Learned estimates of DFT results for real and hypothetical materials (not first-principles results)

At the ML-r2SCAN level, TiSrTeO5 [#7] (at 300 K) shows a monoisotopic lattice thermal conductivity of 1.75 W m⁻¹ K⁻¹.